Learned estimates of DFT results for materials that may not exist (not simulated directly)

At the ML-r²SCAN level, CuLaPdY [P-6m2] shows a reflectance (650 nm) of 58 %.
According to ML-r²SCAN, Cu4Dy3GaPb3Pt2 [R3m] has a reflectance (650 nm) of 54 %.
At the ML-r²SCAN level, NiZn8 [I4/mmm] shows a reflectance (650 nm) of 75 %.
According to ML-r²SCAN, Ag2Au3Ba [Cmcm] has a reflectance (650 nm) of 62 %.
At the ML-r²SCAN level, Cu5Ti4Zr [P4/mmm] shows a reflectance (650 nm) of 51 %.
At the ML-r²SCAN level, AlZn12 [I4/mmm] shows a reflectance (650 nm) of 89 %.
According to ML-r²SCAN, In2LaPdPt2Zr3 [Amm2] has a reflectance (650 nm) of 55 %.
According to ML-r²SCAN, MgGa6Al [P4/mmm] has a reflectance (650 nm) of 90 %.
According to ML-r²SCAN, Nb2Ni4Sn2W15 [P-42m] has a reflectance (650 nm) of 59 %.
At the ML-r²SCAN level, AsHfPt [P6_3/mmc] shows a reflectance (650 nm) of 48 %.
At the ML-r²SCAN level, CoSn2Ta6 [P-62m] shows a reflectance (650 nm) of 55 %.
According to ML-r²SCAN, C5Ta5W2 [P4/nmm] has a reflectance (650 nm) of 58 %.
According to ML-r²SCAN, ScMgZn4 [Pm] has a reflectance (650 nm) of 63 %.
According to ML-r²SCAN, Al2In9Bi [P4/mmm] has a reflectance (650 nm) of 88 %.
At the ML-r²SCAN level, As2CoSc [P4/nmm] shows a reflectance (650 nm) of 58 %.
According to ML-r²SCAN, Ir4Ru [I4/m] has a reflectance (650 nm) of 74 %.